Estimated by a model fitted to DFT

diamond-cubic Ge, Te_Ge-Cl_i complex by surrogate HSE06 (remark: shallow levels aren't counted) => charge-state transition level (+1/+2) referenced to the VBM 0.1 eV
α-Al2O3 (R-3c), Ti on Al's site next to W on Al's site by ML-predicted HSE06 => pairing energy (energy released on pairing) for (Ti_Al–W_Al)^{-1} from Ti_Al^{-1} + W_Al^{0} 0.78 eV
4H-SiC, Ca_C-Se_C complex by surrogate HSE06 (remark: shallow levels aren't counted) => charge-state transition level (+2/+3) referenced to the VBM 0.38 eV
cubic C (Fd-3m, no. 227), B_C-F_i complex by surrogate HSE06 (remark: shallow levels aren't counted) => charge-state transition level (-2/-1) referenced to the VBM 1.68 eV
diamond cubic Si (Fd-3m), interstitial Cu next to interstitial Cu by ML-estimated HSE06 => pairing energy (energy released on pairing) for (Cu_i–Cu_i)^{+1} from Cu_i^{0} + Cu_i^{+1} 0.27 eV
cubic In2O3, Sc_In-W_In complex by ML-estimated HSE06 => pairing energy (energy released on pairing) for (Sc_In–W_In)^{+3} from Sc_In^{0} + W_In^{+3} 0.16 eV
baddeleyite-type HfO2, Mn_Hf-V_Hf complex by surrogate HSE06 (remark: shallow levels aren't counted) => charge-state transition level (0/+1) under the CBM 4.69 eV
zinc blende GaAs, Hf_Ga-V_As complex by ML-HSE06 => pairing energy (energy released on pairing) for (Hf_Ga–V_As)^{0} from Hf_Ga^{+1} + V_As^{-1} 0.85 eV
cubic Mg1 O1 (Fm-3m, no. 225), Cd_Mg-Mn_Mg complex by ML-estimated HSE06 => pairing energy (energy released on pairing) for (Cd_Mg–Mn_Mg)^{+2} from Cd_Mg^{0} + Mn_Mg^{+2} 0.18 eV
alpha-quartz SiO2 (P3221, no. 154), F_O-K_i complex by ML-HSE06 => pairing energy (energy released on pairing) for neutral defects 4.34 eV
monoclinic ZrO2, Nb_Zr-Li_i complex by ML-estimated HSE06 => pairing energy (energy released on pairing) for neutral defects 1.11 eV
zinc blende CdTe, Cd-vacancy-assisted migration of Cd-site Sc, -1 charge state by ML-predicted r2SCAN => migration barrier 1.22 eV
zinc blende GaP, As_Ga-Sn_Ga complex by surrogate HSE06 => pairing energy (energy released on pairing) for neutral defects 0.18 eV
ceria (CeO2) (Fm-3m, no. 225), Mg_Ce-Sc_Ce complex by ML-predicted HSE06 (remark: shallow levels aren't counted) => charge-state transition level (-1/0) referenced to the VBM 1.06 eV
rutile GeO2, O-vacancy-assisted migration of O-site C, neutral by ML-estimated r2SCAN => migration barrier 2.63 eV
rutile TiO2 (P42/mnm, no. 136), Re_Ti-Sc_Ti complex by ML-HSE06 (remark: shallow levels aren't counted) => charge-state transition level (0/+1) referenced to the VBM 2.55 eV
wurtzite ZnO (P63mc, no. 186), C_O-Ga_Zn complex by estimated HSE06 => pairing energy (energy released on pairing) for (C_O–Ga_Zn)^{0} from C_O^{-1} + Ga_Zn^{+1} 1 eV
2H-WSe2, Ga_W-Mn_W complex by estimated HSE06 (remark: shallow levels aren't counted) => charge-state transition level (-2/-1) referenced to the VBM 0.63 eV
zinc blende SiGe (F-43m, no. 216), Au_Ge-N_Si complex, an ordered alloy by ML-HSE06 => pairing energy (energy released on pairing) for (Au_Ge–N_Si)^{-2} from Au_Ge^{-1} + N_Si^{-1} 1.09 eV
wurtzite GaN, Hf_Ga-F_i complex by ML-HSE06 (remark: shallow levels aren't counted) => charge-state transition level (0/+1) referenced to the VBM 0.23 eV
w-AlN, P_Al-Al_i complex by surrogate HSE06 => pairing energy (energy released on pairing) for neutral defects 4.41 eV
beta-Ga2O3 (C2/m), interstitial C next to interstitial Cr by ML-estimated HSE06 (remark: shallow levels aren't counted) => charge-state transition level (+2/+3) referenced to the VBM 1.91 eV
HfSiO4 (I41/amd), Te migration by the interstitial mechanism, zircon-type, charge +6 by surrogate HSE06 => migration barrier 2.39 eV
h-BN (P63/mmc, no. 194), Ga_B-Mn_i complex by estimated HSE06 => pairing energy (energy released on pairing) for (Ga_B–Mn_i)^{0} from Ga_B^{0} + Mn_i^{0} 1.99 eV